Provenance: each value below was estimated by a machine-learned model emulating the named method, and none was calculated or measured. Some random noise has been added.

The dopant segregation energy for the nickel interstitial where ScNiSi (relaxed from COD 1523283) meets Si(100) (remark: an idealized interface), according to estimated r²SCAN, is -1.5 eV.
The estimated r2SCAN+rVV10 data give the work of separation (relaxed, with the impurity staying on whichever surface gives the lower energy) for a film of Bi(0001) on CuAl2-type Ta₂Si(101) with 7.4 atoms/nm² of chlorine at the interface (remark: this method has passed no lab check, and failed one on pairs that react) as 0.4 J/m².
Method: estimated HSE06; property: Eb (> 0 is attractive) for neutral pair from neutral constituents; structure: Mo_Al–S_i in alpha-Al2O3; value: 2.7 eV.
For the binding energy (> 0 is attractive) for neutral pair from neutral constituents of $\mathrm{Bi_{Ge}}$–$\mathrm{Cu_{Si}}$ in zincblende Si$_{0.5}$Ge$_{0.5}$ (long-range-ordered alloy), estimated HSE06 yields 1.3 eV.
The estimated r²SCAN result for the segregation energy per atom (most stable interface position minus a position inside the semiconductor) of interstitial oxygen at the interface of Pt₃In on Si(110) (remark: an idealized interface) is -0.2 eV.
Property: pairing energy for neutral pair from neutral constituents (isolated defects minus complex); system: the vacancy-tantalum pair (VSi–TaSi) in hafnon (hafnium orthosilicate); estimated HSE06 value: 3.7 eV.
The estimated HSE06 binding energy for neutral pair from neutral constituents (energy cost of separating the pair) for the F_O-Au_Si complex in hafnon (HfSiO4) is about 5.91 eV.
Note on a defect pair of the O vacancy and La-site W in rhombohedral AlLaO3 (R-3c): binding energy (positive if they attract) (between neutral defects) with estimated HSE06 is 1.1 eV.
Estimated r²SCAN puts the relaxed work of adhesion for a layer of Cu(001) on a substrate of rock salt-type ZrC(110) with a sheet density of 1.0e15 boron atoms per cm² sandwiched between them (remark: not checked against measurements) at 2.2 J/m².
Within the estimated r²SCAN approximation, the relaxed work of adhesion for the Cu(111)-on-tugarinovite-type MoO₂(010) interface carrying an amount of magnesium equivalent to 0.17 ML (remark: not checked against measurements) takes the value about 0.8 J/m².
Estimated r2SCAN+rVV10 predicts the relaxed adhesion energy (work per area to split the interface, minimized over which surface keeps the impurity) for the interface between Ag(001) and bixbyite-type Sc₂O₃(110) containing an amount of fluorine equivalent to 1/2 ML (remark: this method failed a lab check: a work of adhesion's change between two substrates) to be 1.4 J/m².
The E_bind for neutral pair from neutral constituents (positive = bound) obtained with estimated HSE06 for Ag on Si's site next to Bi on Si's site in diamond cubic Si (Fd-3m) is 1.59 eV.
We report the estimated HSE06 binding energy (positive if they attract) (between neutral defects) for interstitial B adjacent to interstitial Pd in Si₂N₂O (Cmc2₁, No. 36) as about 3.3 eV.
When the Br_O-Cl_O associate in ZnO is treated with estimated HSE06, the association energy (neutral pair from neutral constituents, positive if bound) is about -0.8 eV.
Estimated r2SCAN+rVV10 predicts the work of separation (relaxed, with the impurity staying on whichever surface gives the lower energy) for a film of Ru(0001) on X2 oxyorthosilicate-type Y₂SiO₅(1̄11) with boron at an areal density of 11.9 nm^-2 at the interface (remark: this method failed a lab check: a work of adhesion's change between two substrates) to be 1.6 J/m².
The complex binding energy (positive = bound) for neutral pair from neutral constituents for the complex formed by a substitutional Se impurity and a substitutional Al impurity (Se(Ge)–Al(Ge)) in diamond-cubic Ge (Fd-3m), according to estimated HSE06, is 1.66 eV.
The estimated r2SCAN+rVV10 work of separation for the W(110)/bixbyite-type Sc₂O₃(110) interface after the addition of 0.44 ML of titanium (remark: this method failed a lab check: a work of adhesion's change between two substrates) is 2.9 J/m².
As for a single copper interstitial where Na meets Si(110) (remark: an idealized interface), the segregation energy (dopant energy at the best interface site minus that inside the semiconductor) with estimated r²SCAN comes out at -1.6 eV.
